stannic oxide [No. 164], O-on-Sn antisite, in the growth that favours it most | ML-r²SCAN+rVV10 with HSE06 band edges (remark: further charges may be stable) | midgap formation energy: 6.61 eV